Within ML-r2SCAN shifted to the HSE06 gap, Ti2ZnCdP4 [I-4] is found to have a long-wavelength refractive index of 3.46.
NbCoF6 [P-1] was studied in ML-r2SCAN+U shifted to the HSE06 gap, where its long-wavelength refractive index equals 1.561.
Within ML-r2SCAN shifted to the HSE06 gap, InMnLaS3 [Pnma] is found to have a long-wavelength refractive index of 2.81.
Ba2PoSnO6 [R-3m] was studied in ML-r2SCAN shifted to the HSE06 gap, where its long-wavelength refractive index equals 2.21.
Within ML-r2SCAN+rVV10 shifted to the HSE06 gap, Rb2Ag6Sn3Ge3AuCl19 [P-1] is found to have a long-wavelength refractive index of 2.09.
PbHg2Zr2Rb2Se12 [P1] was studied in ML-r2SCAN+rVV10 shifted to the HSE06 gap, where its long-wavelength refractive index equals 2.77.
Ga2La2Se7S2 [P4/n] was studied in ML-r2SCAN+rVV10 shifted to the HSE06 gap, where its long-wavelength refractive index equals 2.87.
Within ML-r2SCAN+rVV10 shifted to the HSE06 gap, AgHoCaTe3 [Cmcm] is found to have a long-wavelength refractive index of 2.93.
Within ML-r2SCAN+rVV10 shifted to the HSE06 gap, C10H15Sb5Cu2TiI2 [P-1] is found to have a long-wavelength refractive index of 2.41.
Within ML-r2SCAN+rVV10 shifted to the HSE06 gap, Bi2GeTeO8 [P-1] is found to have a long-wavelength refractive index of 2.18.
Within ML-r2SCAN+rVV10 shifted to the HSE06 gap, PaO2F [Cmcm] is found to have a long-wavelength refractive index of 1.93.
Tl4PdP2S8 [R-3] was studied in ML-r2SCAN shifted to the HSE06 gap, where its long-wavelength refractive index equals 2.67.
Within ML-r2SCAN shifted to the HSE06 gap, Te6S3O20 [Pm] is found to have a long-wavelength refractive index of 1.96.
BaCuPbSe2IF7 [P-1] was studied in ML-r2SCAN shifted to the HSE06 gap, where its long-wavelength refractive index equals 1.99.
C13H11ClO3Sn [P-1] was studied in ML-r2SCAN+rVV10 shifted to the HSE06 gap, where its long-wavelength refractive index equals 1.83.
Within ML-r2SCAN+rVV10 shifted to the HSE06 gap, Li3Y2ScSe6 [C2/m] is found to have a long-wavelength refractive index of 2.49.
CdZrCl6 [C2/m] was studied in ML-r2SCAN+rVV10 shifted to the HSE06 gap, where its long-wavelength refractive index equals 1.90.
(HI)(I2) [P21/c] was studied in ML-r2SCAN+rVV10 shifted to the HSE06 gap, where its long-wavelength refractive index equals 2.40.
LiBaF3 [Pm-3m] was studied in ML-r2SCAN shifted to the HSE06 gap, where its long-wavelength refractive index equals 1.558.
Within ML-r2SCAN+rVV10 shifted to the HSE06 gap, PtAgTlCl6 [P312] is found to have a long-wavelength refractive index of 2.13.
TiTlFrF6 [P312] was studied in ML-r2SCAN shifted to the HSE06 gap, where its long-wavelength refractive index equals 1.561.
C12H18AgN5O3Se [Pmn2_1] was studied in ML-r2SCAN+rVV10 shifted to the HSE06 gap, where its long-wavelength refractive index equals 1.75.
H2SrCr2O6 [I4/mmm] was studied in ML-r2SCAN+U shifted to the HSE06 gap, where its long-wavelength refractive index equals 2.04.
Within ML-r2SCAN+rVV10 shifted to the HSE06 gap, K4Cs3AgCl8 [R-3m] is found to have a long-wavelength refractive index of 1.596.